* SrCu₄Ge₈ (I4/mmm, no. 139): ML-r2SCAN B0 82 GPa
* CaTiWO₆ (P312, no. 149), (0001) face: ML-r2SCAN IP 5.84 eV
* interface of β-AlGaO₃ with β-Ga₀.₅Al₁.₅O₃ on a (010) β-Al₀.₇₅In₀.₂₅GaO₃ substrate: an ML model of a dielectric-dependent hybrid+SOC (remark: this method failed a lab check) hole barrier from β-AlGaO₃ into β-Al₁.₅Ga₀.₅O₃ 0.14 eV
* Mn₃(SeO₃)₃·H₂O (P1̄, no. 2): ML-r2SCAN+U effective mass (holes) 11.1 m0
* Na₂Sc₂O₄(OH)₄·6H₂O (P1̄, no. 2): ML-HSE06 ion-clamped dielectric constant 2.36
* Y4CuC2S (P-6m2): ML-r2SCAN B0 89 GPa
* crystalline Cr₃Al gate on HfO₂, with 4.5 interfacial O atoms per nm²: ML-r2SCAN (remark: a learned potential made the glass) rigid work of separation 2.74 J/m2
* Au₂Te₂O₇ (P1̄, no. 2), Br_Te center: ML-HSE06 (remark: further charges may be stable) (+/0) CTL above the VBM 1.28 eV
* Ca₄Ir₂Si (P4/mmm, no. 123), (110) face: ML-r2SCAN vacuum work function 2.57 eV
* Mg₂NbN₃ (C2/c, no. 15), Zr_Nb center, in the growth that favours it most: ML-r2SCAN with HSE06 band edges (remark: further charges may be stable) defect formation enthalpy with the Fermi energy at midgap 0.42 eV
* ScRu₄B₄ (I4₁/acd, no. 142), (110) face: ML-r2SCAN vacuum work function 4.23 eV
* Nb/SiGe(110): ML-r2SCAN with HSE06 band edges (remark: this method failed a lab check) n-SBH 0.59 eV
* F-43m BN(110) on C2/m Y2Si2O7(010): ML-r2SCAN+rVV10 with HSE06 band edges hole barrier from BN into Y₂Si₂O₇ 0.67 eV
* interface of PbZrO₃ with Y₀.₅La₀.₅LuO₃ on a (001) LaSc₀.₂₅In₀.₇₅O₃ substrate: an ML model of a dielectric-dependent hybrid+SOC (remark: this method failed a lab check) hole barrier from PbZrO₃ into La₀.₅Y₀.₅LuO₃ 0.26 eV
* MgI₂(0001)/Ca₂ZnN₂(110) junction: ML-r2SCAN+rVV10 (remark: this method failed a lab check) ideal work of separation (W_sep) 0.28 J/m2
* 88.3SiO₂–6.4La₂O₃–5.3GeO₂ glass (mol%): ML-r2SCAN (remark: a learned potential made the glass) static dielectric constant 5.67
* Ca₂BiVO₆ (Cmc2₁, no. 36), (110) face, from the bulk band edges: ML-HSE06 IP 6.00 eV
* Li₈O(MoO₄)₃ (Fm3̄c, no. 226), (110) face: ML-r2SCAN IP 6.79 eV
* MgFe2(SeO4)2F2 (P-1), at 300 K: ML-r2SCAN+U lattice thermal conductivity without isotope scattering 2.72 W m⁻¹ K⁻¹
* ZrMo₃C (Pm3̄m, no. 221), (111) face: ML-r2SCAN vacuum work function 4.56 eV
* amorphous Zn75Zr18Sn7 oxide: ML-r2SCAN+rVV10 (remark: a learned potential made the glass) Young's modulus 104 GPa
* Pt3Rh on amorphous Al2O3: ML-r2SCAN (remark: a learned potential made the glass; this method failed a lab check) Φm,eff 5.27 eV
* amorphous silicon strontium scandium oxide (Sr/(Si+Sr+Sc) = 0.27, Sc/(Si+Sr+Sc) = 0.05): ML-r2SCAN (remark: a learned potential made the glass) estimated bandgap energy with band tails included 4.40 eV
* YRh/AlN(0001̄): ML-r2SCAN γ_int 1.67 J/m2
* interface of MgS₀.₅Se₀.₂₅Te₀.₂₅ with InP on a (001) GaSb substrate: ML-HSE06+SOC (remark: this method failed a lab check) electron barrier from MgS₀.₅Se₀.₂₅Te₀.₂₅ into InP -1.01 eV
* HfTe₃ (Cmcm, no. 63), (010) face: ML-vdW-DF-cx E_surf 0.17 J/m2
* P-3m1 TiSe2(0001) on Cmcm YGe3(001): ML-r2SCAN+rVV10 (remark: this method failed a lab check) ideal work of separation (W_sep) 0.79 J/m2
* amorphous aluminum hafnium oxide (Al₀.₇₉Hf₀.₂₁O₁.₆₀₅): ML-r2SCAN with HSE06's shift (remark: a learned potential made the glass; this method failed a lab check) estimated band gap energy by the Tauc method 5.93 eV
* SbZnFeO5 (P21/c): ML-r2SCAN+U estimated electronic band gap 2.32 eV
* Tl₂Ge₃Br₈ (C2/m, no. 12): ML-r2SCAN+rVV10 effective mass (holes) 1.49 m0
* Ti₃Be gate on HfSiO₄: ML-r2SCAN (remark: a learned potential made the glass) rigid work of separation 3.15 J/m2
* beta-NaGaO₂: ML-r2SCAN static dielectric constant κ 6.17